Values estimated by a neural network for materials that may not exist (not first-principles results)

amorphous zirconium lanthanum oxynitride (Zr<sub>0.62</sub>La<sub>0.38</sub>O<sub>0.886</sub>N<sub>0.616</sub>)
functional: ML-r2SCAN+rVV10
remark: a learned potential made the glass
per-atom formation energy: -2.82 eV/atom

a-Ti<sub>0.69</sub>Ta<sub>0.18</sub>Zr<sub>0.13</sub>O<sub>x</sub>
functional: ML-r2SCAN+rVV10
remark: a learned potential made the glass
per-atom formation energy: -3.29 eV/atom

amorphous Ti85Hf10Ta5 oxide
functional: ML-r2SCAN+rVV10
remark: a learned potential made the glass
per-atom formation energy: -3.33 eV/atom

a-Te<sub>0.59</sub>Mg<sub>0.41</sub>
functional: ML-r²SCAN
remark: a learned potential made the glass
per-atom formation energy: -0.69 eV/atom

amorphous Ni66Ta7Mo14Al13
functional: ML-r²SCAN
remark: a learned potential made the glass
per-atom formation energy: -0.11 eV/atom

amorphous Al57Mg39Si4 oxide
functional: ML-r2SCAN+rVV10
remark: a learned potential made the glass
per-atom formation energy: -3.12 eV/atom

amorphous Co76P12Si12
functional: ML-r²SCAN
remark: a learned potential made the glass
per-atom formation energy: -0.12 eV/atom

amorphous As40Ge17Se37S6
functional: ML-r2SCAN+rVV10
remark: a learned potential made the glass
per-atom formation energy: -0.06 eV/atom

a-Si<sub>0.45</sub>Ge<sub>0.36</sub>Te<sub>0.19</sub>
functional: ML-r2SCAN+rVV10
remark: a learned potential made the glass
per-atom formation energy: 0.15 eV/atom

a-La<sub>0.67</sub>Ti<sub>0.2</sub>Si<sub>0.13</sub>O<sub>x</sub>
functional: ML-r2SCAN+rVV10
remark: a learned potential made the glass
per-atom formation energy: -3.61 eV/atom

amorphous La–Si–O–N (24.8 at.% La, 13.9 at.% Si, 54 at.% O and 7.4 at.% N)
functional: ML-r2SCAN+rVV10
remark: a learned potential made the glass
per-atom formation energy: -3.28 eV/atom

amorphous Si75La22Al3 oxynitride with 19% N
functional: ML-r2SCAN+rVV10
remark: a learned potential made the glass
per-atom formation energy: -2.77 eV/atom

amorphous Si16S15Te69
functional: ML-r2SCAN+rVV10
remark: a learned potential made the glass
per-atom formation energy: -0.05 eV/atom

amorphous silicon zirconium oxynitride (Si<sub>0.93</sub>Zr<sub>0.07</sub>O<sub>0.8</sub>N<sub>0.8</sub>)
functional: ML-r2SCAN+rVV10
remark: a learned potential made the glass
per-atom formation energy: -1.95 eV/atom

a-H<sub>0.64</sub>Co<sub>0.14</sub>N<sub>0.12</sub>C<sub>0.1</sub> (density 1.810 g/cm³)
functional: ML-r2SCAN+rVV10
remark: a learned potential made the glass
per-atom formation energy: -0.11 eV/atom

amorphous Sn<sub>0.48</sub>Sb<sub>0.33</sub>Ag<sub>0.19</sub> alloy
functional: ML-r2SCAN+rVV10
remark: a learned potential made the glass
per-atom formation energy: 0.16 eV/atom

a-Sn<sub>0.77</sub>Ta<sub>0.23</sub>O<sub>x</sub>
functional: ML-r2SCAN+rVV10
remark: a learned potential made the glass
per-atom formation energy: -2.05 eV/atom

a-Lu<sub>0.66</sub>Zr<sub>0.34</sub>O<sub>x</sub>
functional: ML-r2SCAN+rVV10
remark: a learned potential made the glass
per-atom formation energy: -3.73 eV/atom

amorphous germanium zirconium oxide (Zr/(Ge+Zr) = 0.16)
functional: ML-r2SCAN+rVV10
remark: a learned potential made the glass
per-atom formation energy: -1.99 eV/atom

a-Sn<sub>0.51</sub>Sr<sub>0.2</sub>Ga<sub>0.16</sub>Hf<sub>0.13</sub>O<sub>x</sub>
functional: ML-r2SCAN+rVV10
remark: a learned potential made the glass
per-atom formation energy: -2.32 eV/atom

amorphous Si57Lu31Na12 oxide
functional: ML-r2SCAN+rVV10
remark: a learned potential made the glass
per-atom formation energy: -3.18 eV/atom

amorphous Hf<sub>0.61</sub>Si<sub>0.29</sub>Fe<sub>0.1</sub> alloy
functional: ML-r²SCAN
remark: a learned potential made the glass
per-atom formation energy: -0.38 eV/atom

a-Li<sub>0.64</sub>Ge<sub>0.29</sub>Ca<sub>0.07</sub>O<sub>x</sub>
functional: ML-r2SCAN+rVV10
remark: a learned potential made the glass
per-atom formation energy: -2.21 eV/atom

amorphous Ta58Al22Zr20 oxide
functional: ML-r2SCAN+rVV10
remark: a learned potential made the glass
per-atom formation energy: -3.18 eV/atom

amorphous La24Sb17Te26Se33
functional: ML-r2SCAN+rVV10
remark: a learned potential made the glass
per-atom formation energy: -0.93 eV/atom

a-B<sub>0.41</sub>Ge<sub>0.24</sub>K<sub>0.18</sub>Zr<sub>0.17</sub>O<sub>x</sub>
functional: ML-r2SCAN+rVV10
remark: a learned potential made the glass
per-atom formation energy: -2.50 eV/atom

amorphous Sb36Si32Te32
functional: ML-r2SCAN+rVV10
remark: a learned potential made the glass
per-atom formation energy: 0.10 eV/atom

amorphous Si59Li25Sb16 oxide
functional: ML-r2SCAN+rVV10
remark: a learned potential made the glass
per-atom formation energy: -2.61 eV/atom

a-W<sub>0.54</sub>Al<sub>0.28</sub>Zr<sub>0.18</sub>O<sub>x</sub>
functional: ML-r2SCAN+rVV10
remark: a learned potential made the glass
per-atom formation energy: -2.65 eV/atom

amorphous Te55Zn39Pb6 oxide
functional: ML-r2SCAN+rVV10
remark: a learned potential made the glass
per-atom formation energy: -1.28 eV/atom

a-Si<sub>0.73</sub>Al<sub>0.23</sub>Ge<sub>0.04</sub>O<sub>x</sub>
functional: ML-r2SCAN+rVV10
remark: a learned potential made the glass
per-atom formation energy: -2.94 eV/atom

amorphous Mo<sub>0.56</sub>B<sub>0.23</sub>Ni<sub>0.16</sub>P<sub>0.05</sub> alloy
functional: ML-r²SCAN
remark: a learned potential made the glass
per-atom formation energy: -0.04 eV/atom